| Formula | Symmetry | Case | Theory | Remark | Result |
|---|---|---|---|---|---|
| sodium triniobate | P2_1/c | - | ML-HSE06 | - | ε∞ 4.48 |
| Ir3Y/a-Al2O3, with 4.5 O/nm² at the interface | - | - | ML-r²SCAN | a learned potential made the glass; this method failed a lab check | WF_eff 4.50 eV |
| Cu2SiTe3 | Cc | H in an interstitial position (H_{i}) | ML-HSE06 | further charges may be stable | ε(0/-1) − Ev 0.13 eV |
| Si22H20CuN4O6 | P21 | - | ML-HSE06 | - | predicted energy gap 1.98 eV |